BaY2ZnO5 (I4/mcm)
functional: ML-r2SCAN
hole effective mass m_h*: 1.41 m₀

CaSn3I8 (R-3m)
functional: ML-r²SCAN+rVV10
hole effective mass m_h*: 1.13 m₀

PdSi64 (R-3m)
functional: ML-r2SCAN
hole effective mass m_h*: 0.39 m₀

Tl2HgPtCl6 (C2/m)
functional: ML-r²SCAN+rVV10
hole effective mass m_h*: 1.67 m₀

Ba3GdInS6 (R-3c)
functional: ML-r²SCAN+rVV10
hole effective mass m_h*: 2.08 m₀

TlInCr2O8 (Pnma)
functional: ML-r2SCAN
hole effective mass m_h*: 4.9 m₀

Fr2Li2NpSe4 (C2/m)
functional: ML-r²SCAN+rVV10
hole effective mass m_h*: 2.68 m₀

La6RuCl10 (P1)
functional: ML-r²SCAN+rVV10
hole effective mass m_h*: 3.8 m₀

C13Li19PO4Te (P21)
functional: ML-r²SCAN+rVV10
hole effective mass m_h*: 2.07 m₀

Mg3MnS4 (P-43m)
functional: ML-r²SCAN+rVV10
hole effective mass m_h*: 3.11 m₀

Gd11Sc3In2O24 (P21)
functional: ML-r2SCAN
hole effective mass m_h*: 6.7 m₀

BeAs2F12 (P1)
functional: ML-r²SCAN+rVV10
hole effective mass m_h*: 31.6 m₀

BaLa3As3S (P2/m)
functional: ML-HSE06 with spin-orbit coupling where it matters, averaged at 300 K, over all directions
⟨m_h*⟩ (HSE06): 0.47 m₀

C2H2Tl2N8O5 (Pnna)
functional: ML-r²SCAN+rVV10
hole effective mass m_h*: 6.2 m₀

ordered Ba0.5Ca0.5Na2MnCl6 (P1)
functional: ML-r²SCAN+U
hole effective mass m_h*: 12.7 m₀

Cs6Be3MoH17 (Cmm2)
functional: ML-r2SCAN
hole effective mass m_h*: 15.9 m₀

MgAgLaS3 (Cmcm)
functional: ML-r2SCAN
hole effective mass m_h*: 1.24 m₀

ordered Ba0.25Sr0.75TaH7 (P21)
functional: ML-HSE06 with spin-orbit coupling where it matters, averaged at 300 K, over all directions
⟨m_h*⟩ (HSE06): 2.36 m₀

BaAg2ZrSeS3 (Cm)
functional: ML-r2SCAN
hole effective mass m_h*: 0.53 m₀

Na2CdS2 (P3m1)
functional: ML-r²SCAN+rVV10
hole effective mass m_h*: 1.45 m₀

Ba7Ir6O19 (P213)
functional: ML-r2SCAN
hole effective mass m_h*: 10.2 m₀

Mg3USc2As6 (C2/m)
functional: ML-r2SCAN
hole effective mass m_h*: 0.96 m₀

Ca6Y5Ag3Hg6Pb2O25 (P21/c)
functional: ML-r²SCAN+rVV10
hole effective mass m_h*: 2.33 m₀

Cs8SbAsSe (Immm)
functional: ML-r²SCAN+rVV10
hole effective mass m_h*: 1.66 m₀